Properties predicted by machine learning for real and hypothetical materials (not calculations)

P3121 Se(10-10) on P42/ncm AuBr(001)
functional: ML-r²SCAN+rVV10 with HSE06 band edges
valence band offset ΔEv (positive if lower in AuBr): 0.44 eV

tetragonal ZnP₂(001) with a cubic SnTe(100) overlayer
functional: ML-r²SCAN+rVV10 with HSE06 band edges
valence band offset ΔEv (positive if lower in ZnP₂): 1.12 eV

orthorhombic BaSi₂O₅(100) with a monoclinic SrSiO₃(10-1) overlayer
functional: ML-r²SCAN+rVV10 with HSE06 band edges
valence band offset ΔEv (positive if lower in BaSi₂O₅): -0.23 eV

monoclinic Sc₂Si₂O₇(110) with a cubic CsH(100) overlayer
functional: ML-r²SCAN+rVV10 with HSE06 band edges
valence band offset ΔEv (positive if lower in Sc₂Si₂O₇): 2.95 eV

cubic Y₃Al₅O₁₂(110) with a cubic Lu₂Ti₂O₇(110) overlayer
functional: ML-r²SCAN+rVV10 with HSE06 band edges
valence band offset ΔEv (positive if lower in Y₃Al₅O₁₂): -0.05 eV

Fm-3m KF(100) on R-3c GaF3(01-12)
functional: ML-r²SCAN+rVV10 with HSE06 band edges
valence band offset ΔEv (positive if lower in GaF₃): 4.71 eV

trigonal SiO₂(10-11) with a zircon-type ZrSiO₄(100) overlayer, coincidence cell 2
functional: ML-r²SCAN+rVV10 with HSE06 band edges
valence band offset ΔEv (positive if lower in SiO₂): 0.10 eV

cubic ScAuSn(110) with a rhombohedral RbErO₂(10-11) overlayer
functional: ML-r²SCAN+rVV10 with HSE06 band edges
remark: 4f levels left out
valence band offset ΔEv (positive if lower in ScAuSn): -3.85 eV

loellingite FeAs₂(101) with a SiC(100) [F-43m] overlayer, coincidence cell 2
functional: ML-r²SCAN+rVV10 with HSE06 band edges
valence band offset ΔEv (positive if lower in FeAs₂): -0.85 eV

rhombohedral GeTe(11-20) with a trigonal MgBe₂N₂(10-11) overlayer
functional: ML-r²SCAN+rVV10 with HSE06 band edges
valence band offset ΔEv (positive if lower in GeTe): -0.51 eV

monoclinic BiVO₄(010) with a cubic C(110) overlayer, coincidence cell 3
functional: ML-r²SCAN+rVV10 with HSE06 band edges
valence band offset ΔEv (positive if lower in BiVO₄): 1.01 eV

HfO₂(010) [Pbca] with a trigonal BaMg₂P₂(0001) overlayer
functional: ML-r²SCAN+rVV10 with HSE06 band edges
valence band offset ΔEv (positive if lower in HfO₂): 3.39 eV

α-BaCu₂S₂(101) with a SiO₂(110) [I-42d] overlayer
functional: ML-r²SCAN+rVV10 with HSE06 band edges
valence band offset ΔEv (positive if lower in BaCu₂S₂): -4.28 eV

cubic CsCl(100) with a cubic BaZrO₃(100) overlayer
functional: ML-r²SCAN+rVV10 with HSE06 band edges
valence band offset ΔEv (positive if lower in CsCl): 1.06 eV

cubic InP(100) with a monoclinic InNbO₄(010) overlayer
functional: ML-r²SCAN+rVV10 with HSE06 band edges
valence band offset ΔEv (positive if lower in InP): -2.74 eV

Fd-3m Ge(100) on Pa-3 MgSe2(100)
functional: ML-r²SCAN+rVV10 with HSE06 band edges
valence band offset ΔEv (positive if lower in MgSe₂): 1.23 eV

orthorhombic Pb₃O₄(110) with a cubic HfO₂(111) overlayer
functional: ML-r²SCAN+rVV10 with HSE06 band edges
valence band offset ΔEv (positive if lower in Pb₃O₄): -1.29 eV

perovskite YScO₃(110) with a cubic AlP(100) overlayer
functional: ML-r²SCAN+rVV10 with HSE06 band edges
valence band offset ΔEv (positive if lower in YScO₃): 2.55 eV

monoclinic Al₂Ge₂O₇(100) with a cubic ScPdSb(100) overlayer
functional: ML-r²SCAN+rVV10 with HSE06 band edges
valence band offset ΔEv (positive if lower in Al₂Ge₂O₇): 4.49 eV

Fm-3m PbS(100) on F-43m BeSe(100), fit 2
functional: ML-r²SCAN+rVV10 with HSE06 band edges
valence band offset ΔEv (positive if lower in BeSe): 0.42 eV

Cmc21 Gd3GaO6(110) on Cm InGa3N4(010) [wurtzite (11-20)]
functional: ML-r²SCAN+rVV10 with HSE06 band edges
remark: 4f levels left out
valence band offset ΔEv (positive if lower in InGa₃N₄): -1.30 eV

P4/mmm K2PtCl4(100) on Pnma YCuS2(100), fit 2
functional: ML-r²SCAN+rVV10 with HSE06 band edges
valence band offset ΔEv (positive if lower in YCuS₂): -0.39 eV

F-43m InSb(110) on P42/mnm NiF2(100), fit 2
functional: ML-r²SCAN+rVV10 with HSE06 band edges
valence band offset ΔEv (positive if lower in NiF₂): 3.76 eV

chalcopyrite CuBS₂(110) with a SiO₂(100) [I-42d] overlayer
functional: ML-r²SCAN+rVV10 with HSE06 band edges
valence band offset ΔEv (positive if lower in CuBS₂): -3.54 eV

hexagonal ScAl₃C₃(0001) with a tetragonal Rb₂CaH₄(001) overlayer
functional: ML-r²SCAN+rVV10 with HSE06 band edges
valence band offset ΔEv (positive if lower in ScAl₃C₃): -3.65 eV

hexagonal WSe₂(0001) with a cubic HfO₂(111) overlayer
functional: ML-r²SCAN+rVV10 with HSE06 band edges
valence band offset ΔEv (positive if lower in WSe₂): -2.67 eV

cubic ZrO₂(110) with a scheelite-type SrZnF₄(112) overlayer
functional: ML-r²SCAN+rVV10 with HSE06 band edges
valence band offset ΔEv (positive if lower in ZrO₂): -2.46 eV

tetragonal TeO₂(101) with a rock-salt MgO(100) overlayer
functional: ML-r²SCAN+rVV10 with HSE06 band edges
valence band offset ΔEv (positive if lower in TeO₂): 0.47 eV

GaSe(0001) [P6₃/mmc] with a rhombohedral NaHoS₂(10-14) overlayer
functional: ML-r²SCAN+rVV10 with HSE06 band edges
remark: 4f levels left out
valence band offset ΔEv (positive if lower in GaSe): -0.22 eV

cubic Ge(100) with an orthorhombic Ca₂Si(011) overlayer, coincidence cell 4
functional: ML-r²SCAN+rVV10 with HSE06 band edges
valence band offset ΔEv (positive if lower in Ge): -0.14 eV

6H SiC(0001)B with a tetragonal Sr₃Ti₂O₇(001) overlayer
functional: ML-r²SCAN+rVV10 with HSE06 band edges
valence band offset ΔEv (positive if lower in SiC): -2.41 eV

R-3c LaAlO3(01-12) on P-3m1 AgScSe2(10-10)
functional: ML-r²SCAN+rVV10 with HSE06 band edges
valence band offset ΔEv (positive if lower in AgScSe₂): -2.19 eV